Output of a DFT surrogate for known or invented materials.

Cs2MnTe2 (Ibam), (130) surface, from the bulk band edges
functional: ML-r2SCAN+rVV10
ionization energy: 3.1 eV